crystal, symmetry, case, theory, remark, result
tetragonal Ti2ReRh3, #139, -, "ML-r²SCAN, from the Fermi surface", -, mean plasma frequency 4.77 eV
tetragonal YMgGe, #139, -, ML-DFT-r2SCAN, -, phonon-limited resistivity at 300 K 32.7 μΩ cm
amorphous Fe oxynitride with 43% N, -, -, ML-r²SCAN+rVV10, a learned potential made the glass, formation energy -0.93 eV/atom
amorphous Al74Zr17Hf9 oxide, -, -, ML-DFT-r2SCAN, a learned potential made the glass, static dielectric constant 12.0
orthorhombic GdTaON2, #33, (010) facet, ML-DFT-r2SCAN, -, ionization energy 5.11 eV
monoclinic Cd2Si2AsP3, #5, -, ML-DFT-HSE06, -, electronic permittivity 9.4
hexagonal W2Fe3Ge, #194, (10-10) facet, ML-RPBE, -, adsorption energy of H by RPBE -0.68 eV
crystalline TaZr electrode on a-ZrO2, -, -, ML-DFT-r2SCAN, a learned potential made the glass, unrelaxed work of separation 4.05 J/m²
"PbHfO3/SrSnO3 heterojunction, strained to BaSnO3 (001)", -, -, an ML model of a dielectric-dependent hybrid + SOC, this method failed a lab check, hole barrier from the first layer into the second 1.30 eV
rhombohedral MnTi3O6, #148, -, ML-DFT-r2SCAN, -, formation energy -3.00 eV/atom
rhombohedral Sr3P2O8(0001)/HfTiO4(001) (I4_1/a) heterointerface, -, -, ML-r²SCAN+rVV10 with HSE06 band edges, -, valence offset (film less substrate) 1.63 eV
"SiGe (25% Ge)/SiGe (62.5% Ge) heterojunction, strained to GaAs (001)", -, -, ML-HSE06 + SOC, this method failed a lab check, electron barrier from the first layer into the second 0.36 eV
monoclinic LaRh3O6, #12, -, ML-DFT-r2SCAN, -, electronic permittivity by r2SCAN 6.56
WAs2O7, P21/c, -, ML-r²SCAN+U, -, mean electron effective mass 2.34 m_e
triclinic C14H16O, #2, temperature: 300, ML-DFT-r2SCAN, -, mean lattice thermal conductivity with one isotope of each element at 300 K by the Boltzmann equation in r2SCAN 1.57 W/(m K)
stack of two PbPO3F monolayers, -, -, ML-r²SCAN+rVV10, this method failed a lab check, work of separation 0.354 J/m²
rhombohedral NaTmS2(10-14)/cubic InP(110) heterointerface, -, -, ML-r²SCAN+rVV10 with HSE06 band edges, 4f levels left out, valence offset (film less substrate) -1.19 eV
triclinic KSiSb5S10, #1, -, ML-r²SCAN+rVV10, -, mean lattice thermal conductivity with one isotope of each element at 300 K by the Boltzmann equation in r2SCAN 0.52 W/(m K)
GaN–a-Ru0.7Sr0.3O1.24N0.31 interface, -, -, ML-r²SCAN with hybrid band edges, a learned potential made the glass; this method failed a lab check, electron barrier 0.73 eV
IrGa/ZnS(001) interface, -, -, ML-DFT-r2SCAN, -, interface energy 0.90 J/m²
tetragonal Ba6Be4ZnTe10Se, #141, (103) facet, ML-r²SCAN+rVV10, -, ionization energy 4.40 eV
monolayer WS2 on TiN(110), -, -, ML-r²SCAN+rVV10 with HSE06 band edges, this method failed a lab check, electron barrier 0.32 eV
monoclinic NPtSi2, #11, (101) facet, ML-DFT-r2SCAN, -, work function 4.88 eV
rhombohedral BiMn2VO6, #146, -, ML-r²SCAN+U, -, shear modulus 42.7 GPa
melt-quenched amorphous Sr0.76Ti0.24O0.35N0.59, -, -, ML-r²SCAN+rVV10, a learned potential made the glass, formation energy -1.92 eV/atom
Ir3Sb electrode on a-Al2O3, -, -, ML-DFT-r2SCAN, a learned potential made the glass; this method failed a lab check, effective work function 4.84 eV
Rb3Ba10Cu2Nb15O50, Pm, -, ML-SCAN, -, formation energy -2.96 eV/atom
"melt-quenched amorphous HfO2-TeO2 (34 mol% TeO2, balance HfO2)", -, -, ML-r²SCAN with HSE06's shift, a learned potential made the glass; this method failed a lab check, estimated Tauc gap 4.04 eV
monoclinic LiBaBiTeO6, #8, (001) facet, ML-DFT-r2SCAN, -, surface energy 0.69 J/m2
rhombohedral La8Ir3PdAu4, #166, -, ML-DFT-r2SCAN, -, plasma frequency 3.38 eV
monoclinic Li2Zn3BeIn2Te8, #5, -, ML-r²SCAN+rVV10, -, shear modulus 18.5 GPa
LiTe6Br2, P-1, (102) surface, ML-RPBE, -, adsorption energy of H by RPBE 0.41 eV